Machine-learning estimates, not calculations

Q: What does ML-r2SCAN+rVV10 give for Cmcm InI(010) on P41212 SiO2(100)?
A: The work of separation is 1.4 J m-2.

Q: What does ML-r2SCAN+rVV10 give for Zn(10-10)/La<sub>10</sub>Si<sub>8</sub>O<sub>3</sub>(10-10)?
A: The work of separation is 1.8 J m-2.

Task: estimate the ML-r2SCAN+rVV10 result for R-3m RbErO2(10-14) on P21/m PbTi3O7(100).
Answer: work of separation 1 J m-2

Task: estimate the ML-r2SCAN+rVV10 result for AgScO<sub>2</sub>(01-12)/Lu<sub>2</sub>Si<sub>2</sub>O<sub>7</sub>(010).
Answer: work of separation 1.6 J m-2

Q: What does ML-r2SCAN+rVV10 give for P63/mmc AuSn(0001) on P63/mmc Cr2AlC(0001)?
A: The work of separation is 3.3 J m-2.

Q: What does ML-r2SCAN+rVV10 give for TaAs(103)/PrH<sub>2</sub>(111)?
A: The work of separation is 1.8 J m-2.

Task: estimate the ML-r2SCAN+rVV10 result for TlErS<sub>2</sub>(0001)/TlSbTe<sub>2</sub>(0001).
Answer: work of separation 0.3 J m-2

Task: estimate the ML-r2SCAN+rVV10 result for P63mc MoN(11-20) on Pna21 CdP2(110) (remark: this method failed a lab check: work of separation).
Answer: work of separation 2 J m-2

Q: What does ML-r2SCAN+rVV10 give for Pt(111)/MnPt(110)?
A: The work of separation is 4.2 J m-2.

Q: What does ML-r2SCAN+rVV10 give for Ti<sub>2</sub>Se(100)/Ni<sub>2</sub>B(110)?
A: The work of separation is 3.9 J m-2.

Task: estimate the ML-r2SCAN+rVV10 result for GeS(001)/RbO(001).
Answer: work of separation 0.3 J m-2

Task: estimate the ML-r2SCAN+rVV10 result for Lu(10-11)/AuZn(100).
Answer: work of separation 3.7 J m-2